Rough figures, taken from calculations and perturbed at random

| Compound | Symmetry | System | Functional | Remark | Result |
|---|---|---|---|---|---|
| monoclinic HfO2 | - | interstitial W atom in the +2 charge state | approximate HSE06 | The program warned of excitonic_instability at the lowest form or on the highest hop, so an electronic state may not be the lowest; At the highest saddle the closed shell isn't the lowest electronic state; If the spin changes on the way, to 2 unpaired electrons, the barrier in r2SCAN could be as low as 2.65 eV; If the spin changes on the way, to 2 unpaired electrons, the barrier in HSE06 could be as low as 2.78 eV | activation energy for migration (along [1 0 1]) 3.49 eV |
| TiO2 | I41/amd | Ge on interstitial sites, q = +4, anatase | approximate HSE06 | - | energy barrier for diffusion (excluding formation) (in all three dimensions) 1.99 eV |
| YF3 | Pnma | Ni atom at an interstitial site with charge +2, orthorhombic, unpaired electrons: 2 | approximate r2SCAN | - | migration energy (along [0 1 0]) 2.02 eV |
| hexagonal La2O3 | - | Mg(i) [+2] | approximate r2SCAN | The lowest form's or the saddle's largest moves, in the smaller cell and then in HSE06, add up to over 0.8 Å, so HSE06's value is less sure | long-range migration barrier (within the (0 0 1) plane) 0.81 eV |
| rhombohedral LaAlO3 | - | interstitial Cu atom in charge state +2, unpaired electrons: 1 | approximate r2SCAN | - | rate-limiting migration barrier (in all three dimensions) 1.92 eV |
| Y3Al5O12 | Ia-3d | Ge migration by the interstitial mechanism, garnet, charge +4 | approximate r2SCAN | r2SCAN's barrier changed by -0.59 eV from the smaller supercell to the larger, so it may not be converged in the cell's size; In r2SCAN a form with the displaced host atom further from the guest, or the host further rearranged, lies up to 0.6 eV below the lowest compact form | kinetic barrier to long-range diffusion (in all three dimensions) 0.98 eV |
| Si2N2O | Cmc21 | P migration by the interstitial mechanism, orthorhombic, charge +1 | approximate r2SCAN | - | migration barrier (along [0 0 1]) 1.15 eV |
| MoS2 | - | Zn atom at an interstitial site in the +2 charge state, bulk 2H | approximate r2SCAN | - | migration barrier (within the (0 0 1) plane) 0.7 eV |
| Al2O3 | R-3c | C migration by the vacancy mechanism, corundum, on O's site, paired with a vacancy of O, charge 0 | approximate HSE06 | - | activation energy for migration (in all three dimensions) 2.86 eV |
| InGaAs2 | P-4m2 | diffusing K interstitials, q = +1, ordered zinc-blende | approximate r2SCAN | - | hopping barrier for long-range diffusion (in all three dimensions) 1.11 eV |
| bulk 2H-WSe2 | - | interstitial Cu atoms carrying total charge +1 | approximate r2SCAN | - | migration energy (within the (0 0 1) plane) 0.47 eV |
| Y2O3 | - | H_int in charge state -1, bixbyite | approximate r2SCAN | The lowest form's or the saddle's largest moves, in the smaller cell and then in HSE06, add up to over 0.8 Å, so HSE06's value is less sure | rate-limiting migration barrier (in all three dimensions) 1.83 eV |
| SiC | P63mc | Ti atom at an interstitial site, q = +2, 4H, unpaired electrons: 2 | approximate r2SCAN | - | energy barrier for diffusion (excluding formation) (within the (0 0 1) plane) 3.38 eV |
| AlAs | F-43m | F migration by the interstitial mechanism, zinc-blende, charge -1 | approximate r2SCAN | - | diffusion barrier (in all three dimensions) 1.32 eV |
| YOF | - | interstitial C atoms [-2], rhombohedral | approximate r2SCAN | At the highest saddle the closed shell isn't the lowest electronic state | hopping barrier for long-range diffusion (within the (0 0 1) plane) 2.42 eV |
| Co | P63/mmc | interstitial F diffusion, hcp | approximate r2SCAN | - | migration barrier (in all three dimensions) 0.41 eV |